Learned estimates of DFT results for possibly hypothetical materials:

[ML-r2SCAN+rVV10] I4/mmm NbPd3(112) on Pm-3m HfRu(110) (remark: this method failed a lab check): work of separation = 4.63 J/m²
[ML-r2SCAN+rVV10] orthorhombic PtGe (101)/rhombohedral Ba₂BiSbO₆ (112̄0) junction (remark: this method failed a lab check): work of separation = 1.17 J/m²
[ML-r2SCAN+rVV10] bcc W (110)/rhombohedral Bi (011̄2) junction (remark: this method failed a lab check): work of separation = 2.24 J/m²
[ML-r2SCAN+rVV10] cubic SrCl₂ (111)/L12 VIr₃ (111) junction (remark: this method failed a lab check): work of separation = 0.89 J/m²
[ML-r2SCAN+rVV10] cubic Rb₂O (111)/cubic TiNiSn (110) junction (remark: this method failed a lab check): work of separation = 0.47 J/m²
[ML-r2SCAN+rVV10] trigonal Mg₃Nb₆O₁₁ (112̄0)/cubic GaP (110) junction (remark: this method failed a lab check): work of separation = 1.32 J/m²
[ML-r2SCAN+rVV10] Pm-3m YZn(100) on P63/mmc MoTe2(0001) (remark: this method failed a lab check): work of separation = 1.29 J/m²
[ML-r2SCAN+rVV10] tetragonal CoSn₂ (101)/cubic ScNiSb (110) junction (remark: this method failed a lab check): work of separation = 1.76 J/m²
[ML-r2SCAN+rVV10] tetragonal LaCuOSe (100)/cubic GaAs (110) junction (remark: this method failed a lab check): work of separation = 0.62 J/m²
[ML-r2SCAN+rVV10] tetragonal CoPt (001)/tetragonal GeO₂ (110) junction (remark: this method failed a lab check): work of separation = 1.84 J/m²
[ML-r2SCAN+rVV10] hexagonal MoN (101̄0)/ZrSi2-type HfGe₂ (010) junction (remark: this method failed a lab check): work of separation = 3.19 J/m²
[ML-r2SCAN+rVV10] Fm-3m Pt(111) on Fm-3m CaF2(111) (remark: this method failed a lab check): work of separation = 0.54 J/m²
[ML-r2SCAN+rVV10] tetragonal TiAl₃ (101)/tetragonal YB₄ (100) junction (remark: this method failed a lab check): work of separation = 2.93 J/m²
[ML-r2SCAN+rVV10] hexagonal Tc (0001)/cubic HfW₂ (111) junction (remark: this method failed a lab check): work of separation = 6.05 J/m²
[ML-r2SCAN+rVV10] P6/mmm TaB2(10-11) on Fm-3m HfO2(111) (remark: this method failed a lab check): work of separation = 1.25 J/m²
[ML-r2SCAN+rVV10] P63/mmc Hf(0001) on I4/mmm Ba2PbO4(101) (remark: this method failed a lab check): work of separation = 4.54 J/m²
[ML-r2SCAN+rVV10] bcc Cr (100)/tetragonal CuInSe₂ (103) junction (remark: this method failed a lab check): work of separation = 2.00 J/m²
[ML-r2SCAN+rVV10] rhombohedral LiPb (011̄2)/trigonal SiO₂ (101̄1) junction, coincidence cell 2 (remark: this method failed a lab check): work of separation = 2.16 J/m²
[ML-r2SCAN+rVV10] cubic HfO₂ (110)/PbFCl-type LaSF (001) junction (remark: this method failed a lab check): work of separation = 0.82 J/m²
[ML-r2SCAN+rVV10] ferroelectric orthorhombic ZrO₂ (100)/tetragonal AgGaS₂ (103) junction (remark: this method failed a lab check): work of separation = 1.02 J/m²
[ML-r2SCAN+rVV10] tetragonal YSi₂ (103)/trigonal Ho₂O₂Se (011̄1) junction (remark: this method failed a lab check): work of separation = 0.84 J/m²
[ML-r2SCAN+rVV10] cubic Cu₃NbS₄ (100)/tetragonal XeIF₇ (001) junction (remark: this method failed a lab check): work of separation = 0.43 J/m²
[ML-r2SCAN+rVV10] tetragonal Cu₂ZnSnSe₄ (100)/trigonal Te (101̄0) junction, coincidence cell 2 (remark: this method failed a lab check): work of separation = 0.37 J/m²
[ML-r2SCAN+rVV10] I-42d CdSiAs2(110) on F-43m VFeSb(110) (remark: this method failed a lab check): work of separation = 2.29 J/m²